None of the values below was calculated or measured; each is a machine-learned estimate of what the named method would yield. Some random noise has been added.

The predicted total binding energy for a vacancy with one Be and one Ga on neighbouring lattice sites in diamond cubic silicon (remark: all defects neutral), using ML-HSE06, is about 3.00 eV.
For the vacancy-centred As3V cluster in diamond cubic Si (Fd-3m) with N at an interstitial site attached, ML-HSE06 gives the interstitial trapping energy (energy before capture minus energy after, neutral charge states throughout) as 1.9 eV.
If ML-HSE06 is used for a nearest-neighbor Li_{i}–Ru_{i} pair in α-Ge, the resulting binding energy (positive if they attract) (between neutral defects) is about 0.99 eV.
Property: binding energy (neutral defects, positive means attraction); system: the Na_Si-Zr_i complex in Si; ML-HSE06 value: 2.8 eV.
Question: For a vacancy with three Mg and one Ga on neighbouring lattice sites in diamond cubic elemental silicon (No. 227) (remark: all defects neutral), what is the total vacancy-dopant binding energy in ML-HSE06? Answer: about 6.21 eV.
The association energy (neutral pair from neutral constituents, energy cost of separating the pair) that ML-HSE06 assigns to a pair made of a Li interstitial defect and La replacing Si (Li_i–La_Si) in zinc-blende Si0.5Ge0.5 (#216, ordered alloy) is 2.0 eV.
In this work, the pairing energy for neutral defects (energy released on pairing) for the Wᵢ-Ni_Si associate in zincblende SiGe (chemically ordered alloy) at the ML-HSE06 level is 2.2 eV.
Modelling the Pt_i defect added to the vacancy-centred SV cluster in α-germanium with ML-HSE06, one finds that the interstitial detachment energy (cost of moving the added interstitial far from the cluster, all species neutral) is 3.6 eV.
